formula & symmetry & theory & remark & estimated Eg [eV] \\
\hline
Dy3S2Cl5 & Pnma & ML-HSE06 & 4f levels left out & 4.31 \\